Machine-learning estimates for real and hypothetical materials.

Ti2LaB2 (P4/mbm) | ML-DFT (r2SCAN) | mean sound speed 4.21 km/s
SrPdY (Pnma) | ML-DFT (r2SCAN) | mean sound speed 1.83 km/s
Sr3Zn5 (P4/mmm) | ML-DFT (r2SCAN) | mean sound speed 2.06 km/s
BaRa8Zr2SeO16 (Pnma) | ML-DFT (r2SCAN) | mean sound speed 2.50 km/s
Sr4LaSe5 (I4) | ML-DFT (r2SCAN) | mean sound speed 2.79 km/s
Y2TaSn2 (P4/mbm) | ML-DFT (r2SCAN) | mean sound speed 2.93 km/s
Pd2VF6 (P21/c) | ML-r²SCAN+U | mean sound speed 1.94 km/s
Ru5Nb2Pd6 (R-3m) | ML-DFT (r2SCAN) | mean sound speed 3.30 km/s
Cu2Pd7 (P-31m) | ML-DFT (r2SCAN) | mean sound speed 2.51 km/s
Nb2VFe12Co3 (F-43m) | ML-DFT (r2SCAN) | mean sound speed 3.72 km/s
Sc8Ag2Zn (C2/m) | ML-DFT (r2SCAN) | mean sound speed 3.08 km/s
Sc5Sb4Te (Immm) | ML-r²SCAN+rVV10 | mean sound speed 3.11 km/s
ZrHfSb2 (Amm2) | ML-DFT (r2SCAN) | mean sound speed 2.81 km/s
Ni6CuAl5 (I422) | ML-DFT (r2SCAN) | mean sound speed 3.69 km/s
IrTl2 (I4/mcm) | ML-DFT (r2SCAN) | mean sound speed 1.47 km/s
Bi2Cu2O2TeSe (P4mm) | ML-DFT (r2SCAN) | mean sound speed 2.09 km/s